# Machine-learning estimates

* Sr$_{3}$SnI$_{2}$ [#70], (133) facet: ML-r²SCAN+rVV10 surface energy γ 0.44 J/m^2
* Ti5Cu [Fd-3m], (100) surface: ML-RPBE E$_{ads}$ of CO (RPBE) -3.50 eV
* YSe/AlP (110) interface: ML-r2SCAN interfacial energy γ 0.29 J/m^2
* Sc$_{3}$PdAu$_{2}$In$_{3}$ [#189]: ML-r2SCAN bulk modulus B$_{0}$ 106 GPa
* Ca2ZnO3 [Cmc21], F on O's site, in the growth that favours it most: ML-r²SCAN with HSE06 band edges (remark: further charges may be stable) ΔH$_{f}$ (E$_{F}$ = E$_{VBM}$ + E$_{g}$/2) -0.14 eV
* GaSi$_{4}$C$_{4}$N [#5], (100) facet, from the bulk band edges: ML-r2SCAN ionization potential (IP) 6.13 eV
* a-W$_{0.47}$Ti$_{0.24}$Hf$_{0.21}$Ta$_{0.08}$O$_{x}$: ML-r²SCAN+rVV10 (remark: a learned potential made the glass) elastic modulus (E) 60 GPa
* a-Ti$_{0.85}$Pt$_{0.12}$O$_{0.03}$ (ρ = 2.246 g/cm³): ML-r²SCAN+rVV10 (remark: a learned potential made the glass) elastic modulus (E) 107 GPa
* ThHfN2 [R-3m], (0001) surface: ML-r2SCAN vacuum work function 3.22 eV
* amorphous Si65W35 oxide: ML-r²SCAN+rVV10 (remark: a learned potential made the glass) elastic modulus (E) 47.1 GPa
* Ge5Pb [Cmmm]: ML-r2SCAN ΔE$_{f}$ 0.19 eV per atom
* BaAs$_{8}$ [#2], temp. 300 K: ML-r2SCAN κ$_{L}$ (isotopically pure) 1.68 W m-1 K-1
* Ni$_{0.58}$Hf$_{0.21}$Zr$_{0.21}$ metallic glass: ML-r2SCAN (remark: a learned potential made the glass; the modulus is about 15% above a fully relaxed glass's) elastic modulus (E) 100 GPa
* amorphous Al58Si36Hf6 oxide: ML-r2SCAN (remark: a learned potential made the glass) static relative permittivity ε$_{r}$ 7.02
* amorphous titanium germanium silicon oxide (Ge/(Ti+Ge+Si) = 0.09, Si/(Ti+Ge+Si) = 0.06): ML-r²SCAN with HSE06's shift (remark: a learned potential made the glass; this method failed a lab check) predicted optical band gap E$_{g}$ from the Tauc plot 4.08 eV
* MgCo$_{4}$NiSi$_{2}$ [#123], (102) facet: ML-r2SCAN surface energy γ 2.04 J/m^2
* Zr2Ti2Zn9Re [R3m]: ML-r2SCAN bulk modulus B$_{0}$ 132 GPa
* SrPt$_{2}$S$_{3}$ [#92], nitrogen dopant on a sulfur site (N$_{\mathrm{S}}$), growth conditions giving the lowest defect formation energy: ML-r²SCAN with HSE06 band edges (remark: further charges may be stable) ΔH$_{f}$ (E$_{F}$ = E$_{VBM}$ + E$_{g}$/2) 2.68 eV
* Ba$_{2}$CaO$_{2}$F$_{2}$ [#139]: ML-r²SCAN and HSE06 static ε$_{r}$ 20.3
* SrAl$_{2}$SiS$_{6}$ [#15], (100) facet: ML-r²SCAN+rVV10 surface energy γ 0.43 J/m^2
* AlTaO$_{4}$ [#13]: ML-r²SCAN0 static ε$_{r}$ 16.8
* β-Al$_{1.25}$In$_{0.5}$Ga$_{0.25}$O$_{3}$–β-AlIn$_{0.5}$Ga$_{0.5}$O$_{3}$ heterointerface grown on β-Al$_{0.25}$Ga$_{1.75}$O$_{3}$(010): an ML model of a dielectric-dependent hybrid+SOC (remark: this method failed a lab check) conduction-band edge of the second layer above that of the first layer -0.38 eV
* amorphous Ti80La17Cr3 oxide: an ML model of a learned potential dens. 4.79 g/cm³
* GaSb/InAs0.375P0.625 on GaAs(001): ML-HSE06+SOC (remark: this method failed a lab check) valence-band edge of the first layer above that of the second layer 1.13 eV
* InP–In$_{0.0625}$Al$_{0.9375}$As heterointerface grown on AlP$_{0.1875}$Sb$_{0.8125}$(110): ML-HSE06+SOC (remark: this method failed a lab check) valence-band edge of the first layer above that of the second layer -0.09 eV
* a-Hf$_{0.72}$Al$_{0.14}$Zr$_{0.14}$O$_{x}$: ML-r²SCAN+rVV10 (remark: a learned potential made the glass) dens. 8.28 g/cm³
* Zr$_{4}$C [#221]: ML-r2SCAN shear modulus of elasticity 60 GPa
* Tl$_{2}$Ga$_{3}$(SO$_{4}$)$_{3}$(OH)$_{2}$·2H$_{2}$O [#36]: ML-r²SCAN+U hole effective mass m$_{p}$* 9.1 m0
* a-Ti$_{0.43}$Se$_{0.31}$Te$_{0.26}$: ML-r²SCAN+rVV10 (remark: a learned potential made the glass) elastic modulus (E) 48.9 GPa
* RaAg$_{2}$S$_{2}$ [#139]: ML-r2SCAN (remark: without LO-TO splitting) highest Γ-point phonon frequency 247 1/cm
* Mo [Pm-3n], dilute Ag solute: ML-r2SCAN solution energy relative to the elemental solute 1.60 eV
* Zn$_{7}$Al$_{22}$O$_{40}$ [#1]: ML-r2SCAN static ε$_{r}$ 8.9